Estimates, from a fitted model

For each compound: ML-estimated lattice constant c [Å]; ML-estimated hardness [GPa]
tetragonal Y₂Si₅Rh₃ [P4/mnc] = 6.0, 9.0
tetragonal Sn₂Tl₂Ca [P4₂/mnm] = 6.6, 0.94
tetragonal Lu₀.₂₉Tm₀.₇₁VO₄ [I4₁/amd] = 6.4, 7.0
Gd3Si4Ni29B10 [P4/nmm] = 6.6, 9.2
rhombohedral GeTe₀.₉₄S₀.₀₆ [R3m] = 12.9, 1.15
hexagonal ScCo₆Ge₆ [P6/mmm] = 6.8, 9.8
CeGe4Ir2 [P4/ncc] = 8.4, 6.4
Sr2NiSi2Se6O [P-421m] = 6.8, 2.86
hexagonal SnFeTa [P6₃/mmc] = 6.4, 7.4
tetragonal MnHgO₄C₄N₄ [I4̄] = 7.8, 2.12
Ca3GdRhO6 [R-3c] = 11.5, 7.8
rhombohedral Co₁.₆₉Sc₁.₃₁SbO₆ [R3] = 13.8, 8.7
AgBi(AsTe3)2 [R-3] = 25.6, 1.05
rhombohedral Ga₂CaSb₂O₇ [R32] = 12.0, 4.42
tetragonal Co₅HfB₄ [P4/mmm] = 4.05, 17.1
hexagonal Zr₅.₈₅Sn₀.₁Cr₀.₈₅Te₂.₂ [P6̄2m] = 4.08, 5.7